These notes report only estimates from a machine-learned model of what the named methods would give, not calculations or measurements. Some random noise has been added.

Our estimated HSE06 estimate of the total binding energy (neutral cluster relative to all its separate neutral parts, positive if bound) for the Be2B2V complex in germanium is about 1.25 eV.
For the relaxed film-substrate work of separation for Ag(001) on SnO2(110) (rutile structure) with S at 0.27 monolayer coverage where the two meet (remark: this method failed a lab check: a work of adhesion's change between two substrates), the estimated r2SCAN+rVV10 value is about 1.1 J/m2.
The best-site segregation energy (interface minus semiconductor interior) for an interstitial Cr atom at an interface site in the TiSe/Si(001) stack (remark: an idealized interface), according to estimated r2SCAN, is -0.8 eV.
According to estimated HSE06, the neutral-pair binding energy for a pair of adjacent defects in SiGe (F-43m) comprising the Sn-on-Si substitution and Sn at a site normally held by Si equals 0.40 eV.
The estimated r2SCAN value of the best-site segregation energy (interface minus semiconductor interior) for the Sb-on-Ge substitution in the interfacial region of In (body-centred tetragonal)/Ge(111) (remark: an idealized interface) is about -1.17 eV.
The value we adopt for the estimated r2SCAN work of separation after relaxation of the interface between Ag(111) and delafossite-type PtCoO2(01-12) containing B at a dose of 9.3e14 cm^-2 (remark: not checked against measurements) is about 1.6 J/m².
Evaluating the relaxed work of adhesion for the interface between Tl(0001) and HfO2(210) (polar orthorhombic hafnia structure) containing 5.3e14 O atoms per square centimetre (remark: not checked against measurements) with estimated r2SCAN gives about 0.74 J/m2.
The value we adopt for the estimated HSE06 pair dissociation energy (energy needed to split the neutral pair into isolated neutral defects) of the nearest-neighbour pair of the Ca monovacancy and one N atom in place of a host F atom in fluorite CaF2 is 2.8 eV.
Estimated HSE06 | the first-neighbour pair formed by Fe at a site normally held by Ga and an interstitial Cr atom in GaN (P63mc) (remark: all defects neutral) | defect-pair binding energy | 2.55 eV
Method: estimated r2SCAN; property: relaxed separation energy per unit area; structure: Ta(110) deposited over 7.9e14 atoms/cm² of H on HfO2(001) (tetragonal zirconia structure) (remark: not checked against measurements); value: about 1.1 J/m2.
The estimated HSE06 data give the neutral-pair binding energy (positive when the pair is more stable than its separate neutral parts) for interstitial Ti and W at an interstitial site side by side in bulk 2H-WSe2 as 1.6 eV.
In estimated HSE06, the attachment energy (one extra neutral interstitial joining a neutral cluster, positive if bound) associated with Fe at an interstitial site held at a complex of one vacancy and four Si on adjoining lattice sites in Ge is 4.4 eV.
For the first-neighbour pair formed by the B_i defect and substitutional Mg on the Si site in SiGe, ordered as zinc blende (the real alloy is random), we find the estimated HSE06 pair binding energy (energy of the isolated neutral defects minus that of the neutral pair) to be 1.9 eV.
The estimated r2SCAN number for the segregation energy (dopant energy at the best interface site minus that inside the semiconductor) of S substituting for Si at the boundary between Si(001) and a film of RhSi (remark: an idealized interface) is -2.0 eV.
Applied to the F interstitial at the plane of contact between CoSi (FeSi type) and SiGe(110) (remark: an idealized interface), estimated r2SCAN gives the interface segregation energy (referenced to the dopant inside the semiconductor, negative if the best interface site attracts it) as -1.2 eV.
